Machine-learning estimates, not calculations

crystal, functional, remark, work of separation [J/m²]
Pm-3m TbZn(111) on P4/nmm LiOH(001), ML-r2SCAN+rVV10, this method failed a lab check: work of separation, 0.97
film of Li(110) (Im-3m) on BiVO4(010) (Pbcn), ML-r2SCAN+rVV10, this method failed a lab check: work of separation, 1.79